Estimated by a model fitted to DFT

I4/mcm Ta2Ni(110) on P21/c MoO2(010); ML-predicted r2SCAN+rVV10; work of separation per unit area 4.05 J m⁻²
P6222 TaGe2(0001) on P63/mmc Zr3Al3C5(0001); ML-predicted r2SCAN+rVV10; work of separation per unit area 2.65 J m⁻²
TmTl(100) [Pm3̄m] on a GaSb(110) [F4̄3m] substrate; ML-predicted r2SCAN+rVV10 (remark: this method failed a lab check: work of separation); work of separation per unit area 2.08 J m⁻²
La(0001) [P6₃/mmc] on a LaZn₅(0001) [P6/mmm] substrate; ML-predicted r2SCAN+rVV10; work of separation per unit area 2.59 J m⁻²
Ba₂ZrO₄(001) [I4/mmm] on a BaS₃(001) [P4̄2₁m] substrate; ML-predicted r2SCAN+rVV10; work of separation per unit area 0.37 J m⁻²
TaB₂(101̄1) [P6/mmm] on a Hf(101̄1) [P6₃/mmc] substrate; ML-predicted r2SCAN+rVV10; work of separation per unit area 4.37 J m⁻²
MgB₂(0001) [P6/mmm] on a ThSe₂(001) [Pnma] substrate; ML-predicted r2SCAN+rVV10 (remark: this method failed a lab check: work of separation); work of separation per unit area 1.61 J m⁻²
ZrMo₂O₈(201̄) [C2/c] on a Si(111) [Fd3̄m] substrate; ML-predicted r2SCAN+rVV10; work of separation per unit area 2.28 J m⁻²
CdSnP₂(100) [I4̄2d] on an AlInP₂(100) [P4̄m2] [zincblende (110)] substrate; ML-predicted r2SCAN+rVV10; work of separation per unit area 1.11 J m⁻²
Pm-3m PrHg(110) on Pnnm Ti2Se(110); ML-predicted r2SCAN+rVV10; work of separation per unit area 2.23 J m⁻²
Fe₂B(211) [I4/mcm] on a Ta₂B(211) [I4/mcm] substrate; ML-predicted r2SCAN+rVV10; work of separation per unit area 4.89 J m⁻²
Nb(110) [Im3̄m] on a Ta₃B₂(100) [P4/mbm] substrate; ML-predicted r2SCAN+rVV10; work of separation per unit area 5.12 J m⁻²